Estimates for ideal, clean interfaces

* AgCoO2(10-10) [P63/mmc]/AgAlSe2(101) [I-42d] stack: estimated r2SCAN+rVV10 ideal work of separation (W_sep) 1.22 J/m²
* TaNi3(100) [Pmmn]/Ag(111) [Fm-3m] stack: estimated r2SCAN+rVV10 ideal work of separation (W_sep) 2.99 J/m²
* Cmcm NiB(111) on P63/mmc ZrNi3(10-10): estimated r2SCAN+rVV10 ideal work of separation (W_sep) 4.24 J/m²
* P-31c Ti6O(0001) on P-3m1 ZrTe2(0001): estimated r2SCAN+rVV10 ideal work of separation (W_sep) 2.02 J/m²
* Yb(100) [Fm-3m]/RuP2(101) [Pnnm] stack: estimated r2SCAN+rVV10 (remark: this method failed a lab check: work of separation) ideal work of separation (W_sep) 2.77 J/m²
* Ni3N(0001) [P6322]/NiTe2(0001) [P-3m1] stack: estimated r2SCAN+rVV10 ideal work of separation (W_sep) 2.25 J/m²
* ZrB12(110) [Fm-3m]/TlAlF4(001) [P4/mmm] stack: estimated r2SCAN+rVV10 (remark: this method failed a lab check: work of separation) ideal work of separation (W_sep) 0.58 J/m²
* Cr2AlC(0001) [P63/mmc]/Fe(100) [Im-3m] stack: estimated r2SCAN+rVV10 ideal work of separation (W_sep) 5.14 J/m²